Q: What does ML-r²SCAN+rVV10 with HSE06 band edges give for an AlInN$_{2}$(100) (Pmc2$_{1}$) [wurtzite (11-20)]/TiO$_{2}$(100) (P4$_{2}$/mnm) heterostructure?
A: The valence-band edge of AlInN$_{2}$ above that of TiO$_{2}$ is 1.03 eV.

Q: What does ML-r²SCAN+rVV10 with HSE06 band edges give for P63/mmc BN(0001) on I-42d CuInS2(110)?
A: The valence-band edge of BN above that of CuInS$_{2}$ is -1.15 eV.

Task: estimate the ML-r²SCAN+rVV10 with HSE06 band edges result for a KF(100) (Fm-3m)/ZnSe(110) (F-43m) heterostructure.
Answer: valence-band edge of KF above that of ZnSe -3.13 eV

Q: What does ML-r²SCAN+rVV10 with HSE06 band edges give for a SrZn$_{2}$P$_{2}$(10-11) (P-3m1)/InGaO$_{3}$(0001) (P6$_{3}$/mmc) heterostructure?
A: The valence-band edge of SrZn$_{2}$P$_{2}$ above that of InGaO$_{3}$ is 3.64 eV.

Task: estimate the ML-r²SCAN+rVV10 with HSE06 band edges result for a Cu$_{2}$WS$_{4}$(001) (I-42m)/Ca$_{4}$P$_{2}$O(001) (I4/mmm) heterostructure.
Answer: valence-band edge of Cu$_{2}$WS$_{4}$ above that of Ca$_{4}$P$_{2}$O -1.46 eV

Task: estimate the ML-r²SCAN+rVV10 with HSE06 band edges result for a PbZrO$_{3}$(001) (Pbam)/ZnTe(110) (F-43m) heterostructure.
Answer: valence-band edge of PbZrO$_{3}$ above that of ZnTe -1.73 eV

Q: What does ML-r²SCAN+rVV10 with HSE06 band edges give for a MoSe$_{2}$(0001) (P6$_{3}$/mmc)/SnO(001) (P4/nmm) heterostructure?
A: The valence-band edge of MoSe$_{2}$ above that of SnO is -0.81 eV.

Q: What does ML-r²SCAN+rVV10 with HSE06 band edges give for Pnma LaAsTe(100) on I-42d CdSiAs2(110)?
A: The valence-band edge of LaAsTe above that of CdSiAs$_{2}$ is 0.59 eV.

Q: What does ML-r²SCAN+rVV10 with HSE06 band edges give for I-42d SiO2(001) on Fm-3m LiI(100)?
A: The valence-band edge of SiO$_{2}$ above that of LiI is -3.59 eV.

Task: estimate the ML-r²SCAN+rVV10 with HSE06 band edges result for a BN(0001) (P6$_{3}$/mmc)/Sc$_{4}$C$_{3}$(110) (I-43d) heterostructure.
Answer: valence-band edge of BN above that of Sc$_{4}$C$_{3}$ -4.15 eV

Task: estimate the ML-r²SCAN+rVV10 with HSE06 band edges result for Fm-3m Cs2SnCl6(100) on P21/c As2Se3(010).
Answer: valence-band edge of Cs$_{2}$SnCl$_{6}$ above that of As$_{2}$Se$_{3}$ -1.40 eV

Q: What does ML-r²SCAN+rVV10 with HSE06 band edges give for a SrF$_{2}$(111) (Fm-3m)/SrBr$_{2}$(001) (P4/n) heterostructure?
A: The valence-band edge of SrF$_{2}$ above that of SrBr$_{2}$ is -2.92 eV.

Q: What does ML-r²SCAN+rVV10 with HSE06 band edges give for Pna21 MgGeN2(010) on Fm-3m MgS(100)?
A: The valence-band edge of MgGeN$_{2}$ above that of MgS is -0.38 eV.

Q: What does ML-r²SCAN+rVV10 with HSE06 band edges give for a MgPSe$_{3}$(0001) (R-3)/MgSc$_{2}$Te$_{4}$(110) (Fd-3m) heterostructure?
A: The valence-band edge of MgPSe$_{3}$ above that of MgSc$_{2}$Te$_{4}$ is -1.46 eV.

Q: What does ML-r²SCAN+rVV10 with HSE06 band edges give for a PtS$_{2}$(0001) (P-3m1)/BaMg$_{2}$P$_{2}$(10-11) (P-3m1) heterostructure?
A: The valence-band edge of PtS$_{2}$ above that of BaMg$_{2}$P$_{2}$ is -0.58 eV.

Q: What does ML-r²SCAN+rVV10 with HSE06 band edges give for a SrS$_{2}$(112) (I4/mcm)/CuGaS$_{2}$(110) (I-42d) heterostructure?
A: The valence-band edge of SrS$_{2}$ above that of CuGaS$_{2}$ is 0.15 eV.